Machine-learning estimates, not calculations

Task: estimate the ML-hybrid DFT (HSE06) result for a complex of a substitutional In impurity at the W site and a W vacancy (InW–VW) in 2H-tungsten disulfide (remark: shallow levels aren't counted).
Answer: E(2-/3-) - E_VBM 1 eV

Q: What does ML-predicted hybrid DFT (HSE06) give for a complex of a substitutional Te impurity at the N site and an interstitial H atom (Te_N–H_i) in α-gallium nitride?
A: The Eb (energy cost of separating the pair) for Fermi energy at the valence band edge is -0.52 eV.

Q: What does ML-predicted hybrid DFT (HSE06) give for Ti on Zr's site next to interstitial Mn in monoclinic ZrO2 [P21/c] (remark: shallow levels aren't counted)?
A: The E(3+/2+) - E_VBM is 2.05 eV.

Q: What does surrogate hybrid DFT (HSE06) give for a vacancy of Al next to interstitial K in rhombohedral LaAlO3 [R-3c] (remark: shallow levels aren't counted)?
A: The E(0/2-) - E_VBM is 1.04 eV.

Task: estimate the ML-estimated hybrid DFT (HSE06) result for Co on C's site next to a vacancy of C in 4H-SiC [P63mc] (remark: shallow levels aren't counted).
Answer: E(3+/2+) - E_VBM 0.28 eV

Q: What does ML-estimated hybrid DFT (HSE06) give for Hf on Si's site next to S on O's site in α-quartz SiO2 [P3221]?
A: The Eb (energy cost of separating the pair) for (Hf_Si-S_O)⁴⁺ formed from Hf_Si⁰ + S_O²⁺ + 2 h⁺ is 2.55 eV.

Task: estimate the surrogate hybrid DFT (HSE06) result for a complex of a substitutional Li impurity at the Zn site and the Zn self-interstitial (Li_Zn–Zn_i) in wurtzite zinc oxide.
Answer: Eb (energy cost of separating the pair) for (Li_Zn-Zn_i)⁺ formed from Li_Zn⁻ + Zn_i²⁺ 2.31 eV

Q: What does estimated DFT (r2SCAN) give for Br migration by the interstitial mechanism in LiTaO3 [R3c] (rhombohedral, charge +1)?
A: The migration barrier is 1.34 eV.

Q: What does ML-predicted hybrid DFT (HSE06) give for a complex of a substitutional Mg impurity at the B site and an interstitial Ni atom (Mg_B–Ni_i) in boron nitride [F-43m]?
A: The Eb (energy cost of separating the pair) for neutral defects is 4.22 eV.

Task: estimate the surrogate hybrid DFT (HSE06) result for a complex of a substitutional Mg impurity at the Cu site and an interstitial Ni atom (Mg_Cu–Ni_i) in cuprous oxide [Pn-3m].
Answer: Eb (energy cost of separating the pair) for neutral defects 0.37 eV

Task: estimate the ML-predicted hybrid DFT (HSE06) result for a complex of a substitutional Be impurity at the Al site and a substitutional F impurity at the O site (BeAl–FO) in α-alumina [R-3c] (remark: shallow levels aren't counted).
Answer: E(0/2-) - E_VBM 7.96 eV

Task: estimate the ML-predicted hybrid DFT (HSE06) result for Nb on Hf's site next to P on O's site in monoclinic HfO2 [P21/c] (remark: shallow levels aren't counted).
Answer: E(8+/6+) - E_VBM 1 eV

Q: What does ML-hybrid DFT (HSE06) give for interstitial Fe next to interstitial Fe in diamond cubic Si [Fd-3m]?
A: The Eb (energy cost of separating the pair) for (Fe_i-Fe_i)⁰ formed from Fe_i⁰ + Fe_i⁰ is 0.35 eV.

Q: What does ML-hybrid DFT (HSE06) give for La on Mo's site next to interstitial Mn in 2H-MoS2 [P63/mmc]?
A: The Eb (energy cost of separating the pair) for (La_Mo-Mn_i)⁰ formed from La_Mo⁻ + Mn_i⁺ is 0.71 eV.

Task: estimate the surrogate hybrid DFT (HSE06) result for a complex of a substitutional Mo impurity at the Ga site and a substitutional Mo impurity at the Ga site (MoGa–MoGa) in β-gallium oxide.
Answer: Eb (energy cost of separating the pair) for Fermi energy at mid-gap -0.3 eV

Q: What does ML-estimated hybrid DFT (HSE06) give for a complex of a substitutional La impurity at the Hf site and an interstitial Mn atom (La_Hf–Mn_i) in ordered Hf0.5Zr0.5O2 [Pc] (long-range-ordered alloy)?
A: The Eb (energy cost of separating the pair) for (La_Hf-Mn_i)⁵⁺ formed from La_Hf⁰ + Mn_i⁵⁺ is 0.75 eV.

Q: What does estimated hybrid DFT (HSE06) give for a complex of a substitutional Cd impurity at the La site and a substitutional Li impurity at the La site (CdLa–LiLa) in hexagonal lanthanum oxide [P-3m1] (remark: shallow levels aren't counted)?
A: The donor ionization energy (+/0) is 4.65 eV.

Task: estimate the estimated hybrid DFT (HSE06) result for a complex of a substitutional As impurity at the In site and an interstitial Cr atom (As_In–Cr_i) in zinc-blende indium phosphide [F-43m].
Answer: Eb (energy cost of separating the pair) for (As_In-Cr_i)⁺ formed from As_In⁰ + Cr_i⁺ 0.78 eV

Q: What does surrogate hybrid DFT (HSE06) give for a complex of a substitutional Bi impurity and an interstitial Mn atom (Bi_Ge–Mn_i) in diamond-cubic germanium [Fd-3m]?
A: The Eb (energy cost of separating the pair) for neutral defects is 0.25 eV.

Task: estimate the ML-DFT (r2SCAN) result for interstitial vanadium diffusion in germanium dioxide [P42/mnm] (rutile, 5+ charge state).
Answer: migration barrier 0.83 eV

Q: What does ML-predicted hybrid DFT (HSE06) give for a complex of a substitutional Zn impurity at the Al site and an interstitial Cr atom (Zn_Al–Cr_i) in wurtzite aluminum nitride?
A: The Eb (energy cost of separating the pair) for neutral defects is 4.04 eV.

Q: What does ML-estimated DFT (r2SCAN) give for K migration by the vacancy mechanism in Ni [Fm-3m] (fcc, on Ni's site, paired with a vacancy of Ni)?
A: The migration barrier is 1.73 eV.

Q: What does estimated hybrid DFT (HSE06) give for C on Mg's site next to interstitial F in MgO [Fm-3m] (remark: shallow levels aren't counted)?
A: The E(-/3-) - E_VBM is 6.1 eV.

Q: What does ML-hybrid DFT (HSE06) give for a complex of a substitutional Ba impurity at the Si site and a substitutional Ge impurity at the Si site (BaSi–GeSi) in β-silicon nitride (remark: shallow levels aren't counted)?
A: The E(+/0) - E_VBM is 0.68 eV.